Surrogate-model predictions for possibly hypothetical materials (not calculations)

Q: What does ML-r2SCAN meta-GGA give for Al4 Nb3 Ni9 Pt12 Rh3 (No. 174)?
A: The reflectivity (633 nm) is 61.3 %.

Task: estimate the ML-r2SCAN meta-GGA result for Ge2 Ni3 Pd4 (No. 189).
Answer: reflectivity (633 nm) 59.3 %

Task: estimate the ML-r2SCAN meta-GGA result for Co2 Mn2 S1 (No. 166).
Answer: reflectivity (633 nm) 50.3 %

Task: estimate the ML-r2SCAN meta-GGA result for As2 In12 Pd5 Sr15 Tb2 (No. 129).
Answer: reflectivity (633 nm) 53.6 %